# Learned estimates of DFT results (not calculations)

With ML-r2SCAN, quasi-harmonic to first order, we obtain for Lu5CN4 (P4/nmm) an αV/3 at 300 K (r2SCAN) of 8 ppm/°C.
With ML-HSE06+SOC, we obtain for an Al0.5625Ga0.4375As0.1875P0.8125/In0.5Al0.25Ga0.25P heterostructure, strained to GaAs (001) (remark: this method failed a lab check) a CBO (In0.5Al0.25Ga0.25P − Al0.5625Ga0.4375As0.1875P0.8125) of 0.3 eV.
With ML-r2SCAN+rVV10, we obtain for amorphous Si49Ti46P5 oxide (remark: a learned potential made the glass) an energy of formation of -3.1 eV atom⁻¹.
Calculations on the (01-12) facet of Na3Cu3As2 (R-3m) with ML-DFT-r2SCAN yield an E_surf of 0.5 J/m².
With ML-r2SCAN, with HSE06's ε∞, we obtain for Gd3GaS6 (Cmc2_1) a static dielectric constant ε0 of 13.
With ML-DFT-r2SCAN, we obtain for the neutral point defect V_Co in Ca4Co4Ni4GeAl3 (Cmmm) (at the Co-rich extreme) a defect formation enthalpy ΔHf of 0.6 eV.
Calculations on 4H-SiC with an amorphous Be0.6Ho0.4O1.2 overlayer with ML-r2SCAN with hybrid band edges (remark: a learned potential made the glass; this method failed a lab check; 4f levels left out) yield a conduction band discontinuity (barrier for electrons) of 1.0 eV.
With ML-DFT-HSE06, we obtain for Cs2MnHf2S6 (C2/m) a predicted band-gap energy of 2.5 eV.
With ML-PBE0, we obtain for ScBO3 (C2/c) a static dielectric constant ε0 of 12.
With ML-r2SCAN with HSE06's shift, we obtain for amorphous Si57Pb43 oxide (remark: a learned potential made the glass; this method failed a lab check) a predicted Eg (Tauc) of 4.1 eV.
Calculations on 1L-MoTe2 with an amorphous Hf0.7Ho0.3O1.13N0.48 overlayer with ML-r2SCAN with hybrid band edges (remark: a learned potential made the glass; this method failed a lab check; 4f levels left out) yield a conduction band discontinuity (barrier for electrons) of 2.0 eV.
With ML-r2SCAN+rVV10, we obtain for amorphous Ta62Ba25Al13 oxide (remark: a learned potential made the glass) a density of 6.7 g cm⁻³.
With ML-r2SCAN with HSE06's shift, we obtain for 60.1HfO2–22.7Nb2O5–17.2TiO2 glass (mol%) (remark: a learned potential made the glass; this method failed a lab check) a predicted Eg (Tauc) of 4.2 eV.
Calculations on NaSb3S8 (C2/m) with ML-DFT-HSE06 yield a predicted band-gap energy of 1.6 eV.
Calculations on the (11-20) facet of InGa4N5 (P3m1) with ML-DFT-r2SCAN yield an ionization potential (IP) of 5.4 eV.
Calculations on Ti18Ge18Se41Te23 glass with ML-r2SCAN+rVV10 (remark: a learned potential made the glass) yield an energy of formation of -0.4 eV atom⁻¹.
With ML-r2SCAN+rVV10, we obtain for Li3SbSe4 (C2/m) (remark: without LO-TO splitting) a highest-frequency Γ mode without LO–TO splitting of 305 cm-1.
With ML-HSE06+SOC, we obtain for Hg0.5Cd0.5Te/Hg0.125Cd0.875Se0.0625Te0.9375 on CdTe(001) (remark: this method failed a lab check) a CBO (Hg0.125Cd0.875Se0.0625Te0.9375 − Hg0.5Cd0.5Te) of 0.4 eV.
Calculations on the point defect Al_Si in Si (Fd-3m) with an ML model of the study of a defect (r2SCAN, against HSE06's band edges) (remark: further charges may be stable) yield a defect formation energy E_f (EF at midgap, most favorable chemical potentials) of 0.8 eV.
Calculations on TiMgCu (P-62m) with ML-DFT-r2SCAN yield a plasma energy of 2.5 eV.
Calculations on La2MoO6 (C2/c) (at a temperature of 300 K) with ML-DFT-r2SCAN yield a lattice thermal conductivity without isotope scattering of 2.4 W m⁻¹ K⁻¹.
With ML-DFT-r2SCAN, we obtain for the (Si_O + O_Si) defect complex in β-cristobalite SiO2 (Fd-3m) (charge: 0) a close anti-site pair energy of 11.7 eV.
Calculations on ZnSnTeO6 (P-31c) with ML-DFT-r2SCAN yield a static dielectric constant ε0 of 13.
Calculations on RaSrLaAlS5 (Pbcm) with ML-DFT-HSE06 yield a formation energy of -2.1 eV atom⁻¹.